About these data: all values are estimated by a machine-learned model of the named method and are neither calculated nor measured. Some random noise has been added.

The ML-estimated r2SCAN number for the interfacial segregation energy (energy at the preferred interface site, taking the semiconductor interior as zero) of a single Cr interstitial at the interface between ScPt3 and Si(111) (remark: an idealized interface) is -1.11 eV.
With the ML-estimated r2SCAN+rVV10 functional, the interfacial work of separation for the Mo(110)/Hf-ended orthorhombic perovskite-type SrHfO3(101) boundary decorated with H impurities at 3.0e14 cm⁻² (remark: this method failed a lab check: a work of adhesion's change between two substrates) works out to 1.4 J/m2.
The ML-estimated HSE06 functional places the defect-pair binding energy for one Mo atom adsorbed on the sheet next to substitutional Si on the Mo site in monolayer MoS2 (remark: all defects neutral) at 3.7 eV.
With ML-estimated r2SCAN, the relaxed work of adhesion for Bi(0001) bonded to V-ended VB2(0001) (aluminium diboride structure) with an amount of B equivalent to 2.43 ML in between (remark: not checked against measurements) is about 0.94 J/m2.
As for YGe on Si(111) with a substitutional C atom at the interface (remark: an idealized interface), the segregation energy (final minus initial energy as the dopant leaves the semiconductor interior for the best interface site) with ML-estimated r2SCAN comes out at -1.1 eV.
Our ML-estimated r2SCAN+rVV10 estimate of the relaxed separation work (lower of the values for leaving the impurity on the film or on the substrate) for a film of Rh(111) on rock salt-type LiF(001) with 8.1e14 atoms/cm² of S at the interface (remark: this method failed a lab check: a work of adhesion's change between two substrates) is 0.32 J/m².
Our ML-estimated HSE06 estimate of the defect-defect binding energy for SiGe with one Mn atom in an interstitial position sitting right next to Li at an interstitial site (remark: all defects neutral) is 1.01 eV.
As for monoclinic ZrO2 with C occupying one O site sitting right next to one Zr atom in an interstitial position, the binding energy (drop in energy from two distant neutral defects to one neutral pair) with ML-estimated HSE06 comes out at 5.6 eV.
ML-estimated HSE06 pairing energy (isolated neutral defects minus neutral pair, positive if bound) for a defect pair in LaAlO3 with a single C atom replacing O next to a single Pt interstitial: 5.4 eV.
The predicted pair stabilization energy (energy saved by combining two neutral defects into a neutral complex) for germanium with Bi on the Ge sublattice sitting right next to Sn on the Ge sublattice, using ML-estimated HSE06, is 0.3 eV.
For reference, the ML-estimated r2SCAN+rVV10 relaxed work of separation for Ru(0001) on V-ended VB2(0001) (aluminium diboride structure) with N at 9.3 atoms per nm² trapped beneath the film (remark: this method has passed no lab check, and failed one on pairs that react) is about 3.7 J/m².
Within ML-estimated HSE06, the defect-defect binding energy for the first-neighbour pair formed by Ga occupying one Ge site and O at a site normally held by Si in SiGe, ordered as zinc blende (the real alloy is random) (remark: all defects neutral) comes to 1.7 eV.
Result for Pt occupying one Al site next to the Hf interstitial in θ-Al2O3, ML-estimated HSE06 level, pairing energy (isolated neutral defects minus neutral pair, positive if bound): 5.2 eV.
The binding energy (drop in energy from two distant neutral defects to one neutral pair) for Cr at a site normally held by Ga with Sc occupying one Ga site as its nearest neighbour in β-Ga2O3, according to ML-estimated HSE06, is 0.1 eV.
